The following values are all machine-learning estimates of the named functional's results, rather than calculations or measurements. Some random noise has been added.

Going by estimated HSE06, the pair stabilization energy (energy saved by combining two neutral defects into a neutral complex) for a single Br atom replacing Si directly beside the Co_i defect in SiGe should be 1.4 eV.
For the dopant segregation energy (positive if the dopant prefers the semiconductor interior to every interface site) for the Eu/Si(001) interface with Sn on a host lattice site (remark: an idealized interface), the estimated r2SCAN value is about -2.3 eV.
System: interstitial H attached to the dopant-decorated vacancy NV in germanium (remark: all defects neutral); functional: estimated HSE06; binding energy of the added interstitial: 2.4 eV.
Entry for a complex of one vacancy and one As and three Sb on adjoining lattice sites in germanium: estimated HSE06 cluster binding energy (isolated neutral vacancy and dopants minus the neutral cluster) = about 6.3 eV.
The entry for the Ni_i defect at the buried interface of Sc-covered SiGe(110) (remark: an idealized interface) records the estimated r2SCAN energy of segregation (dopant at the optimal interface site minus dopant in the semiconductor) as -1.9 eV.
For a single P atom replacing Si located at the Si(001)/TiNi2Ga boundary (remark: an idealized interface), the estimated r2SCAN segregation energy (dopant energy at the best interface site minus that inside the semiconductor) is -0.4 eV.
The estimated HSE06 result for the binding energy of a single C atom replacing Ge and Ni occupying one Si site in adjacent positions in the SiGe, ordered as zinc blende (the real alloy is random) lattice (remark: all defects neutral) is about 0.4 eV.
Property: interface segregation energy (referenced to the dopant inside the semiconductor, negative if the best interface site attracts it); system: Si occupying one Ge site at the interface between NiSi2 (fluorite type) and Ge(111) (remark: an idealized interface); estimated r2SCAN value: -0.3 eV.
The estimated r2SCAN functional places the best-site segregation energy (interface minus semiconductor interior) for Mg on the Ge sublattice at the boundary between Ge(110) and a film of Pt (remark: an idealized interface) at -2.6 eV.
With the estimated HSE06 functional, the neutral binding energy (referenced to the two isolated neutral defects, positive if pairing is favoured) for SiGe containing P at a site normally held by Ge and substitutional W on the Si site as nearest neighbours works out to 1.8 eV.
With estimated r2SCAN, the interfacial segregation energy for the Au_i defect at the plane of contact between Pd and SiGe(110) (remark: an idealized interface) is -3.5 eV.
